| crystal | space group | system | theory | remark | result |
|---|---|---|---|---|---|
| (010)-oriented BeGeP$_2$ surface | Pna2$_1$, no. 33 | - | ML-r²SCAN | - | surface energy 1.01 J/m2 |
| a-SiO$_2$–La$_2$O$_3$–TiO$_2$ (78.4 mol% SiO$_2$, 17 mol% La$_2$O$_3$, 4.7 mol% TiO$_2$) | - | - | ML-r²SCAN | a learned potential made the glass | predicted gap with tail states 3.96 eV |
| Zr4Zn5Sb5 | I-4 | - | ML-r2SCAN, from the Fermi surface | - | mean plasma frequency 2.36 eV |
| monolayer PtTe2 on Cd(10-10) | - | - | ML-r2SCAN+rVV10 with HSE06 band edges | this method failed a lab check | electron barrier 0.66 eV |
| Ni6SiAs | Cmcm | - | ML-r²SCAN | - | plasma frequency 3.61 eV |
| LiCrS2 | P21 | Fe on Li's site | ML-r2SCAN+rVV10 with HSE06 band edges | further charges may be stable | transition level above valence band (0/-1) 2.24 eV |
| Ti4Mn3V2Cl12F6 | C2/m | - | ML-r2SCAN+U | without LO-TO splitting | highest zone-center phonon 457 cm-1 |
| Mn$_3$NiMg$_4$O$_8$ | C222, no. 21 | - | ML-HSE06 | - | static dielectric constant 14.0 |